Estimated by a model fitted to DFT

ML-r2SCAN+rVV10 run on Ga(010)/MnP-type PdSi(111) interface (remark: this method has passed no lab check, and failed one on pairs that react) finished: work of interfacial separation per unit area = 2 J/m2
ML-r2SCAN+rVV10 run on CuInO₂(01-12) [R-3m] with a Pb₂ZrTiO₆(110) [I4mm] [perovskite (100)] overlayer finished: interface separation energy = 1.1 J/m2
ML-r2SCAN+rVV10 run on KLuS₂(0001) [R-3m] with a Mo₂C(101) [Pbcn] overlayer (remark: this method failed a lab check: work of separation) finished: interface separation energy = 0.5 J/m2
ML-r2SCAN+rVV10 run on Cd(0001)/W-terminated tungsten carbide-type WC(0001) interface (remark: this method has passed no lab check, and failed one on pairs that react) finished: work of interfacial separation per unit area = 2.4 J/m2
ML-r2SCAN+rVV10 run on V₂Se₉(110) [C2/c] with a Tc(0001) [P6₃/mmc] overlayer (remark: this method failed a lab check: work of separation) finished: interface separation energy = 2.5 J/m2
ML-r2SCAN+rVV10 run on In(101)/matlockite-type LaOBr(001) interface (remark: this method failed a lab check: a work of adhesion's change between two substrates) finished: work of interfacial separation per unit area = 0.3 J/m2
ML-r2SCAN+rVV10 run on TiGa₃(001) [I4/mmm] with a Ti₂AlC(0001) [P6₃/mmc] overlayer finished: interface separation energy = 4.3 J/m2
ML-r2SCAN+rVV10 run on RuAl(110) [Pm-3m] with a ZrB₁₂(110) [Fm-3m] overlayer finished: interface separation energy = 4.7 J/m2
ML-r2SCAN+rVV10 run on MgF₂(100) [P4₂/mnm] with a Mo(110) [Im-3m] overlayer (remark: this method failed a lab check: work of separation) finished: interface separation energy = 0.7 J/m2
ML-r2SCAN+rVV10 run on TaAs₂(10-1) [C2/m] with a Ti₃O(0001) [P-31c] overlayer finished: interface separation energy = 3.3 J/m2
ML-r2SCAN+rVV10 run on PtSn(10-11) [P6₃/mmc] with a MgAu(111) [Pm-3m] overlayer finished: interface separation energy = 2.4 J/m2
ML-r2SCAN+rVV10 run on NbIr(101) [P4/mmm] with a TaB₂(10-11) [P6/mmm] overlayer finished: interface separation energy = 3.8 J/m2
ML-r2SCAN+rVV10 run on Pbcn MgNb2O6(100) on R-3m Ba3V2O8(0001) finished: interface separation energy = 1.6 J/m2
ML-r2SCAN+rVV10 run on Sr₄P₂O(101) [I4/mmm] with a Sr(0001) [P6₃/mmc] overlayer (remark: this method failed a lab check: work of separation) finished: interface separation energy = 0.7 J/m2
ML-r2SCAN+rVV10 run on Cmc21 Si2N2O(110) on Pnma YScO3(110) finished: interface separation energy = 2.4 J/m2
ML-r2SCAN+rVV10 run on I4/mcm TiSb2(101) on Fm-3m SnTe(100) (remark: this method failed a lab check: work of separation) finished: interface separation energy = 0.9 J/m2